Rough figures, taken from calculations and perturbed at random

ordered crystalline IGZO, diffusion of interstitial Ti, charge state +4 by approximate HSE06 (remark: In r2SCAN a form with the displaced host atom further from the guest, or the host further rearranged, lies up to 0.9 eV below the lowest compact form) → migration energy barrier along the [0 1 0] direction 1.73 eV
wurtzite gallium nitride (#186), Li_Ga-Si_Ga by approximate HSE06 → complex binding energy ((Li_Ga-Si_Ga)× from Li_Ga′ + Si_Ga•, > 0 is attractive) 0.63 eV
monoclinic hafnium oxide (#14), Nb_Hf-S_O by approximate HSE06 (remark: a level of Nb_Hf–S_O may be missing) → complex binding energy (neutral pair from neutral constituents, > 0 is attractive) 0.83 eV
4H-silicon carbide, As_Si-F_C by approximate HSE06 → complex binding energy ((As_Si-F_C)•• from As_Si• + F_C•, > 0 is attractive) 1.04 eV
wurtzite aluminum nitride, O_N-V_N by approximate HSE06 → complex binding energy ((O_N-V_N)′ from O_N× + V_N′, > 0 is attractive) 1.02 eV
rutile germanium dioxide, diffusion of interstitial K, charge state +1 by approximate r2SCAN → migration energy barrier along the [0 0 1] direction 0.21 eV
corundum (alumina), Mg_Al-N_O by approximate HSE06 (remark: Mg_Al–N_O(+4) can rearrange into a lower defect; Mg_Al–N_O(+4) may not be converged) → (4+/3+) thermodynamic transition level above the valence band edge 0.48 eV
3C-gallium phosphide, Te_P-Zn_Ga by approximate HSE06 → complex binding energy (neutral pair from neutral constituents, > 0 is attractive) 2.75 eV
diamond-cubic silicon, diffusion of interstitial H, charge state +1 by approximate HSE06 → migration barrier for 3D percolation 0.32 eV
bixbyite scandium oxide, diffusion of interstitial N, charge state -3 by approximate r2SCAN (remark: In r2SCAN a form with the displaced host atom further from the guest, or the host further rearranged, lies up to 0.3 eV below the lowest compact form) → migration barrier for 3D percolation 2.16 eV
rocksalt magnesium oxide, diffusion of interstitial Pt, charge state +2 by approximate HSE06 → migration barrier for 3D percolation 0.93 eV
zirconium silicate (#141), F_O-H_i by approximate HSE06 → (2+/0) thermodynamic transition level above the valence band edge 3.6 eV
β-gallium oxide, diffusion of interstitial Cr, charge state +3, unpaired electrons: 3 by approximate r2SCAN (remark: In r2SCAN a form with the displaced host atom further from the guest, or the host further rearranged, lies up to 0.3 eV below the lowest compact form; By the program's test, r2SCAN's top is a crossing of two electronic states, and not a smooth saddle) → migration energy barrier along the [0 0 1] direction 1.33 eV
NiSi (Pnma), Mo migration by the vacancy mechanism, orthorhombic, on Ni's site, paired with a vacancy of Ni by approximate r2SCAN → migration energy barrier along the [0 1 0] direction 2.16 eV
diamond (carbon), P_C-Sn_C by approximate HSE06 (remark: P_C–Sn_C(-1) may not be converged) → (+/-) thermodynamic transition level above the valence band edge 3.9 eV
La2O3 (P-3m1), N migration by the vacancy mechanism, hexagonal, on O's site, paired with a vacancy of O, charge +1 by approximate r2SCAN → migration barrier in the (0 0 1) plane 0.91 eV
bixbyite indium oxide, C_O-H_i by approximate HSE06 (remark: the host may rearrange around C_O–H_i(+3)) → (3+/+) thermodynamic transition level above the valence band edge 2.43 eV
α-quartz SiO2 (P3221), Hf on Si's site next to a vacancy of O by approximate HSE06 → complex binding energy ((Hf_Si-V_O)′ from Hf_Si× + V_O′, > 0 is attractive) 0.63 eV
m-zirconia, Sr_Zr-H_i by approximate HSE06 (remark: the host may rearrange around Sr_Zr–H_i(+2); a lower state of Sr_Zr–H_i(+2) may be missing; the host may rearrange around Sr_Zr(+2)) → complex binding energy (Fermi level at the host's own trapped hole's level, > 0 is attractive) -0.12 eV
HfSiO4 (I41/amd), Al on Si's site next to F on O's site by approximate HSE06 (remark: Al_Si–F_O(-2) has rearranged away from the named sites; the host may rearrange around Al_Si–F_O(-2)) → (0/2-) thermodynamic transition level above the valence band edge 6.36 eV